Properties predicted by machine learning for known or invented materials (not first-principles results).

Calculations on triclinic La$_2$MgGaGe$_2$Au$_4$ (P1) with ML-r²SCAN yield a Pugh ratio (K/G) of 2.67.
Calculations on Ca2Sc2In2N (I-4m2) with ML-r²SCAN yield a Pugh ratio (K/G) of 1.51.
With ML-r²SCAN, we obtain for monoclinic BaRhAl (C2/m) a Pugh ratio (K/G) of 2.03.
Calculations on rhombohedral Ca$_4$VNb$_3$Ge$_8$ (R$\bar{3}$m) with ML-r²SCAN yield a Pugh ratio (K/G) of 1.41.
Calculations on orthorhombic Y$_2$MgRu$_2$ (Immm) with ML-r²SCAN yield a Pugh ratio (K/G) of 2.76.
With ML-r²SCAN+rVV10, we obtain for triclinic C$_{30}$H$_{30}$Er$_2$Br$_2$O$_{16}$ (P$\bar{1}$) a Pugh ratio (K/G) of 2.37.
Calculations on RbGdTeSe (R3m) with ML-r²SCAN+rVV10 yield a Pugh ratio (K/G) of 1.66.
Calculations on monoclinic K$_2$Al$_5$CuSb$_2$Se$_9$ (Cm) with ML-r²SCAN yield a Pugh ratio (K/G) of 1.88.